Estimates from a network trained on simulations for materials that may not exist:

Pd (Fm-3m), dilute Ni solute by ML-DFT (r2SCAN) -> enthalpy of solution from the pure element 0.03 eV
CaHf4TeSe7 (R-3m) by ML-DFT (LDA) -> bulk modulus K 44.3 GPa
triclinic AlCd₂GaIn₂O₈ (P1̄) by ML-r2SCAN, quasi-harmonic to first order -> direction-averaged linear expansion coefficient αL(300 K) computed with the r2SCAN functional 5.7 ppm/K
RbF·H2O (C2/m) by ML-DFT (r2SCAN) -> electron effective mass m* 0.50 m₀
Ag5AlF8 (I-4) by ML-r2SCAN+U -> E_form -1.93 eV/atom
tetragonal Li₂MoO₈P₂ (I4̄m2) by ML-r2SCAN+U -> E_form -2.44 eV/atom
triclinic O₄ThZr (P1̄) by ML-DFT (r2SCAN) -> high-frequency dielectric constant 4.64
tetragonal KRh₂Zr₂ (103) surface (I4/mmm) by ML-r2SCAN+rVV10 -> surface energy γ 1.02 J m-2
tetragonal GaTeTl (105) surface (I4₁md) by ML-DFT (r2SCAN) -> surface energy γ 0.26 J m-2
tetragonal As₂Co₂Ga (I4/mmm) by ML-DFT (r2SCAN) -> E_form -0.03 eV/atom
P212121 Rb2S5(001) on Fm-3m Na2O(110) by ML-r2SCAN+rVV10 with HSE06 band edges -> VBO (film − the substrate) -0.26 eV
BaZrO₃/SrHfₓGe₁₋ₓO₃ (x = 0.25), coherently strained to (001)-oriented SrZr₀.₇₅Sn₀.₂₅O₃ by an ML model of a dielectric-dependent hybrid with spin–orbit coupling (remark: this method failed a lab check) -> VBO (first layer − the second layer) -0.55 eV